Surrogate-model predictions

With ML-predicted HSE06 hybrid DFT, we obtain for a potassium–lithium defect pair (KGa–LiGa) in beta-Ga2O3 (remark: shallow levels aren't counted) a (+/0) level's depth below the conduction band minimum of 3.22 eV. Calculations on a vacancy of N next to interstitial Na in Si2N2O in Cmc21 with surrogate HSE06 hybrid DFT (remark: shallow levels aren't counted) yield a (−/2−) level's depth below the conduction band minimum of 0.58 eV.